Estimates, from a fitted model

# ML-estimated Debye temperature θ_D [K]; ML-estimated room-temperature thermal conductivity [W/(m K)]; ML-estimated melting point [K]
RbCu0.6Ag0.4ZrTe3, 160, 0.59, 1196
P12Ru4Sr, 570, 7.4, 1673
Ce4K2O, 150, 1.03, 946
AlCoO6Sm2, 530, 3.50, 2147
AgCuKTe3, 150, 8.5, 814
BiCoSc, 270, 3.54, 1414
As2PdPt [P63/mmc], 220, 16.3, 1060
V0.11Nb0.89, 270, 27.9, 2328
Mg2.85Ba0.15Sb0.4975Bi1.4925Te0.01, 190, 1.16, 1115
Cr6Ge6Sc, 500, 3.51, 1434
Cs2PdIn2, 120, 1.94, 783
Co2GeSi2, 510, 22.5, 1383
Ag2GeHgS4, 200, 0.51, 1094
AuSiV5, 420, 9.6, 1830
LaRhAl4Si1.95Ge0.05, 420, 17.1, 1595
AsHRb2S4Zn, 190, 0.73, 805
Sb0.033Ta0.297Fe0.335Al0.335, 390, 6.0, 1760
Al4LaSi2Y, 450, 22.9, 1598